| formula | functional | remark | valence band offset Ev(β-Al₁.₅In₀.₅O₃) − Ev(β-Al₀.₇₅In₀.₂₅GaO₃) [eV] |
|---|---|---|---|
| β-Al₁.₅In₀.₅O₃/β-Al₀.₇₅In₀.₂₅GaO₃ heterojunction, strained to β-Al₀.₇₅Ga₁.₂₅O₃ (2̄01) | an ML model of a dielectric-dependent hybrid + SOC | this method failed a lab check | -0.07 |